Estimated by a model fitted to DFT

Compound & Functional & Remark & Result \\
\hline
hexagonal Hf$_{5}$Si$_{3}$ (10$\bar{1}$0) on top of orthorhombic OsAs$_{2}$ (010) & ML-estimated r²SCAN+rVV10 & this method failed a lab check: work of separation & work of interfacial separation 3.28 J/m² \\
cubic Laves phase NdMg$_{2}$ (111) on top of hexagonal Hf$_{2}$S (0001) & ML-estimated r²SCAN+rVV10 & - & work of interfacial separation 2.64 J/m² \\
monoclinic NbSb$_{2}$ (10$\bar{1}$) on top of tetragonal Na$_{2}$HgO$_{2}$ (001) & ML-estimated r²SCAN+rVV10 & this method failed a lab check: work of separation & work of interfacial separation 0.31 J/m² \\
Cu3Au(111) on Ta-ended Ta2B(001) (CuAl2 structure) & ML-estimated r²SCAN+rVV10 & this method has passed no lab check, and failed one on pairs that react & work of separation (WoS) 3.99 J/m² \\
Ibam Ba2ZnAs2(010) on I41/amd ThSiO4(100) & ML-estimated r²SCAN+rVV10 & - & work of interfacial separation 0.78 J/m² \\
CsCl-type YAg (110) on top of cubic In$_{2}$O$_{3}$ (110) & ML-estimated r²SCAN+rVV10 & this method failed a lab check: work of separation & work of interfacial separation 3.32 J/m² \\
P6222 TaGe2(10-10) on I-42d CuInSe2(110) & ML-estimated r²SCAN+rVV10 & this method failed a lab check: work of separation & work of interfacial separation 1.43 J/m² \\
cubic ScS (100) on top of tetragonal Ba$_{2}$ZrO$_{4}$ (001) & ML-estimated r²SCAN+rVV10 & this method failed a lab check: work of separation & work of interfacial separation 0.58 J/m² \\
P4/nmm SrHCl(001) on P-4m2 InGaAs2(100) [zincblende (110)] & ML-estimated r²SCAN+rVV10 & - & work of interfacial separation 0.34 J/m² \\
tetragonal NbAs (001) on top of Nowotny–Juza LiZnN (100) & ML-estimated r²SCAN+rVV10 & this method failed a lab check: work of separation & work of interfacial separation 2.61 J/m² \\
Pm-3m TmMg(110) on I4/m Ti5Te4(110) & ML-estimated r²SCAN+rVV10 & - & work of interfacial separation 1.55 J/m² \\
P212121 BaSiO3(001) on Fdd2 Ag2O3(010) & ML-estimated r²SCAN+rVV10 & - & work of interfacial separation 1.26 J/m² \\